Estimated by a model fitted to DFT

anatase titanium dioxide, complex formed by interstitial beryllium and interstitial beryllium by ML-HSE -> binding energy E$_b$ (positive = bound) for Fermi level at the host's own trapped hole's level -0.31 eV
quartz (silica) [P3$_2$21, no. 154], complex formed by interstitial lithium and interstitial nitrogen by estimated HSE (remark: shallow levels aren't counted) -> transition level ε(2+/+) measured from the VBM 1.07 eV
boron nitride [F$\bar{4}$3m, no. 216], complex formed by magnesium substituting for boron and interstitial sodium by surrogate HSE -> binding energy E$_b$ (positive = bound) for Fermi level in the middle of the gap 1.3 eV
zinc blende ZnTe, interstitial gallium ($\mathrm{Ga_{i}}$) diffusion, q = +3 by estimated r²SCAN -> migration barrier 1 eV
monoclinic ZrO2 [P21/c], Na on Zr's site next to interstitial Mn by ML-predicted HSE -> binding energy E$_b$ (positive = bound) for ($\mathrm{Na_{Zr}}$–$\mathrm{Mn_{i}}$) (q = -2) formed from $\mathrm{Na_{Zr}}$ (q = -3) + $\mathrm{Mn_{i}}$ (q = +1) 1.35 eV
2H-aluminum nitride, complex formed by sodium substituting for aluminum and the aluminum vacancy by ML-predicted HSE -> binding energy E$_b$ (positive = bound) for ($\mathrm{Na_{Al}}$–$\mathrm{V_{Al}}$) (q = -3) formed from $\mathrm{Na_{Al}}$ (q = -2) + $\mathrm{V_{Al}}$ (q = -1) -0.45 eV
m-hafnium oxide, complex formed by interstitial hydrogen and interstitial nickel by ML-estimated HSE -> binding energy E$_b$ (positive = bound) for Fermi level at the conduction band minimum 0.05 eV
alpha-alumina, complex formed by beryllium substituting for aluminum and zirconium substituting for aluminum by ML-predicted HSE -> binding energy E$_b$ (positive = bound) for ($\mathrm{Be_{Al}}$–$\mathrm{Zr_{Al}}$) (q = -1) formed from $\mathrm{Be_{Al}}$ (q = -1) + $\mathrm{Zr_{Al}}$ (q = 0) 0.37 eV
beta-gallium oxide, complex formed by nitrogen substituting for oxygen and interstitial carbon by ML-estimated HSE -> binding energy E$_b$ (positive = bound) for ($\mathrm{N_{O}}$–$\mathrm{C_{i}}$) (q = +1) formed from $\mathrm{N_{O}}$ (q = 0) + $\mathrm{C_{i}}$ (q = +1) 2.16 eV
ZB gallium arsenide, complex formed by boron substituting for gallium and scandium substituting for gallium by estimated HSE -> binding energy E$_b$ (positive = bound) for Fermi level in the middle of the gap 0.06 eV
bixbyite In2O3 [Ia-3], interstitial H next to interstitial H by ML-estimated HSE -> binding energy E$_b$ (positive = bound) for neutral pair from neutral constituents -0.28 eV
zinc blende cadmium telluride, interstitial fluorine ($\mathrm{F_{i}}$) diffusion, q = -1 by ML-r²SCAN -> migration barrier 0.92 eV
wurtzite GaN [P63mc], interstitial Co next to interstitial Co by ML-predicted HSE -> binding energy E$_b$ (positive = bound) for ($\mathrm{Co_{i}}$–$\mathrm{Co_{i}}$) (q = +4) formed from $\mathrm{Co_{i}}$ (q = +2) + $\mathrm{Co_{i}}$ (q = +2) -1.23 eV
4H-silicon carbide, complex formed by arsenic substituting for silicon and hydrogen substituting for silicon by surrogate HSE -> binding energy E$_b$ (positive = bound) for ($\mathrm{As_{Si}}$–$\mathrm{H_{Si}}$) (q = -2) formed from $\mathrm{As_{Si}}$ (q = +1) + $\mathrm{H_{Si}}$ (q = -3) 1.47 eV
HZO [Pc, no. 7], complex formed by magnesium substituting for hafnium and zinc substituting for hafnium, ordered alloy phase by ML-estimated HSE -> binding energy E$_b$ (positive = bound) for ($\mathrm{Mg_{Hf}}$–$\mathrm{Zn_{Hf}}$) (q = -1) formed from $\mathrm{Mg_{Hf}}$ (q = 0) + $\mathrm{Zn_{Hf}}$ (q = -1) 1.3 eV
argutite (germanium dioxide), complex formed by interstitial chlorine and interstitial chromium by ML-predicted HSE -> binding energy E$_b$ (positive = bound) for neutral pair from neutral constituents 2.31 eV
diamond-cubic silicon, interstitial iron ($\mathrm{Fe_{i}}$) diffusion, q = +3 by surrogate r²SCAN -> migration barrier 0.94 eV
carbon [Fd$\bar{3}$m, no. 227], complex formed by a lattice vacancy and interstitial cobalt by ML-HSE (remark: shallow levels aren't counted) -> transition level ε(-/2-) measured from the VBM 4.88 eV
IGZO [P2/m, no. 10], complex formed by aluminum substituting for zinc and interstitial nitrogen, ordered alloy phase by estimated HSE (remark: shallow levels aren't counted) -> transition level ε(3+/2+) measured from the VBM 0.45 eV
α-tin monoxide, complex formed by chlorine substituting for oxygen and chlorine substituting for oxygen by ML-estimated HSE -> binding energy E$_b$ (positive = bound) for ($\mathrm{Cl_{O}}$–$\mathrm{Cl_{O}}$) (q = +2) formed from $\mathrm{Cl_{O}}$ (q = +1) + $\mathrm{Cl_{O}}$ (q = +1) -0.13 eV
hafnium silicate [I4$_1$/amd, no. 141], complex formed by magnesium substituting for hafnium and yttrium substituting for silicon by surrogate HSE -> binding energy E$_b$ (positive = bound) for ($\mathrm{Mg_{Hf}}$–$\mathrm{Y_{Si}}$) (q = -2) formed from $\mathrm{Mg_{Hf}}$ (q = -2) + $\mathrm{Y_{Si}}$ (q = 0) 0.86 eV
hexagonal La2O3 [P-3m1], Hf on La's site next to Mg on La's site by ML-predicted HSE -> binding energy E$_b$ (positive = bound) for ($\mathrm{Hf_{La}}$–$\mathrm{Mg_{La}}$) (q = -2) formed from $\mathrm{Hf_{La}}$ (q = -1) + $\mathrm{Mg_{La}}$ (q = -1) 0.24 eV
MoS2 [P63/mmc], H migration by the interstitial mechanism, bulk 2H, charge +1 by estimated HSE -> migration barrier 0.63 eV
β-silicon nitride, interstitial oxygen ($\mathrm{O_{i}}$) diffusion, q = +2 by ML-HSE -> migration barrier 1.51 eV
rutile tin dioxide [P4$_2$/mnm, no. 136], complex formed by carbon substituting for oxygen and magnesium substituting for tin by surrogate HSE -> binding energy E$_b$ (positive = bound) for ($\mathrm{C_{O}}$–$\mathrm{Mg_{Sn}}$) (q = +4) formed from $\mathrm{C_{O}}$ (q = +6) + $\mathrm{Mg_{Sn}}$ (q = -2) 5.44 eV
zinc blende ZnSe, interstitial manganese ($\mathrm{Mn_{i}}$) diffusion, q = +3 by surrogate r²SCAN -> migration barrier 0.83 eV
wurtzite ZnO [P63mc], Ag on Zn's site next to Se on O's site by ML-predicted HSE (remark: shallow levels aren't counted) -> transition level ε(3+/+) measured from the VBM 0.33 eV
BeO [P63mc], Ti migration by the vacancy mechanism, wurtzite, on Be's site, paired with a vacancy of Be, charge 0 by ML-predicted HSE -> migration barrier 2.38 eV
calcium fluoride [Fm$\bar{3}$m, no. 225], complex formed by hafnium substituting for calcium and silicon substituting for calcium by ML-HSE (remark: shallow levels aren't counted) -> transition level ε(2+/+) measured down from the CBM 2.36 eV